Machine-learning estimates for materials that may not exist:

compound  space group  case  functional  remark  result
MgCd2ZnTe4  #82  Tm atom occupying a Cd lattice site, defect formation energy minimized over growth conditions  ML-r2SCAN+rVV10 with HSE06 band edges  further charges may be stable  formation energy ΔE_f with the Fermi level at the center of the bandgap 1.02 eV
In2Al2Se3O  #5  Ca atom occupying an Al lattice site  an ML model of the study of a defect (r2SCAN, against HSE06's band edges)  further charges may be stable  defect formation energy (DFE) with E_F at the center of the band gap, under defect-favoring growth conditions 1.93 eV
tin sesquioxide  #148  H in an interstitial position  an ML model of the study of a defect (r2SCAN+rVV10, against HSE06's band edges, with one trapped carrier's self-interaction removed)  further charges may be stable  defect formation energy (DFE) with E_F at the center of the band gap, under defect-favoring growth conditions 1.55 eV
benitoite-type BaSnSi3O9  -  Nd atom occupying a Ba lattice site, defect formation energy minimized over growth conditions  ML-r2SCAN with HSE06 band edges  further charges may be stable  formation energy ΔE_f with the Fermi level at the center of the bandgap 0.60 eV